Estimates from a network trained on simulations for real and hypothetical materials (not first-principles results):

compound	space group	case	theory	remark	ionization potential (IP) [eV]
AgRh(SO4)2	C2/m	(001) surface, from the bulk band edges	ML-DFT-r2SCAN	-	5.36
DyScFeSe2S2	P1	(011) surface, from the bulk band edges	ML-DFT-r2SCAN	4f levels left out	5.39
NaAcFeH6	P3m1	(0001) surface, from the bulk band edges	ML-DFT-r2SCAN	-	2.95
RaCoCl4	I41/amd	(001) surface, from the bulk band edges	ML-r²SCAN+U+rVV10	-	7.60
Sc3AlAs4S12	P21/c	(100) surface, from the bulk band edges	ML-r²SCAN+rVV10	-	6.08
Mo(SeO3)2	P21/c	(011) surface, from the bulk band edges	ML-DFT-r2SCAN	-	7.30
BiCu3Se3	R-3	(11-20) surface, from the bulk band edges	ML-DFT-HSE06	-	5.19
SrAs2O6	C2/c	(31-1) surface, from the bulk band edges	ML-DFT-HSE06	-	8.81
PtAsP	P213	(100) surface, from the bulk band edges	ML-DFT-r2SCAN	-	5.57
Hf3B5W2O15	Cm	(010) surface, from the bulk band edges	ML-DFT-HSE06	-	4.97
silver hydride (AgH)	P63/mmc	(10-10) surface, from the bulk band edges	ML-DFT-HSE06	-	5.56
Ta3N5	Cmcm	(001) surface, from the bulk band edges	ML-DFT-r2SCAN	-	5.35
AsS2	C2/m	(311) surface, from the bulk band edges	ML-DFT-HSE06	-	5.69
CsKAgNbS4	Fdd2	(331) surface, from the bulk band edges	ML-DFT-HSE06	-	5.57
KVOF3	C2/m	(001) surface, from the bulk band edges	ML-r²SCAN+U	-	5.13
Sr(H2PSe2)2	C2/c	(110) surface, from the bulk band edges	ML-r²SCAN+rVV10	-	5.84
manganese(II) sulfide (MnS)	Pnnm	(010) surface, from the bulk band edges	ML-DFT-HSE06	-	6.69
Sr2ZrO4	I4/mmm	(110) surface, from the bulk band edges	ML-DFT-HSE06	-	6.44
SnF4	Fdd2	(010) surface, from the bulk band edges	ML-DFT-r2SCAN	-	11.30
Ag2CuNi2O4Cl6·2H2O	P21/c	(100) surface, from the bulk band edges	ML-DFT-r2SCAN	-	6.59
CaPdScO4	C2/m	(001) surface, from the bulk band edges	ML-DFT-HSE06	-	5.51
LaAsP4	P21/m	(100) surface, from the bulk band edges	ML-DFT-r2SCAN	-	4.23
Gd3CuSiS7	P63	(10-10) surface, from the bulk band edges	ML-DFT-r2SCAN	-	5.71
La4P2O3	C2/c	(010) surface, from the bulk band edges	ML-r²SCAN+rVV10	-	3.27
Ag2MgSiO4	Pmn21	(010) surface, from the bulk band edges	ML-DFT-HSE06	-	6.55
Ba2Zn3P2O2	I4/mmm	(001) surface, from the bulk band edges	ML-DFT-r2SCAN	-	2.03
Ba2GeO3	Immm	(112) surface, from the bulk band edges	ML-DFT-r2SCAN	-	3.12
magnesium niobate (MgNb2O6)	P-3m1	(10-10) surface, from the bulk band edges	ML-DFT-HSE06	-	7.78
AlW3Te6	Imm2	(010) surface, from the bulk band edges	ML-DFT-HSE06	-	4.94
AlMg3VS8	R3m	(11-20) surface, from the bulk band edges	ML-DFT-HSE06	-	6.46
Rb2Li4BiSb	Pmm2	(013) surface, from the bulk band edges	ML-r²SCAN+rVV10	-	3.03
Ca3Sn2P4	P21/c	(10-1) surface, from the bulk band edges	ML-DFT-HSE06	-	4.44